Approximate values from a learned model for known or invented materials:

* anti-Ruddlesden–Popper Ca₄Bi₂O (001)/cubic InP (110) junction: ML-r2SCAN+rVV10 (remark: this method failed a lab check) separation work 0.57 J m⁻²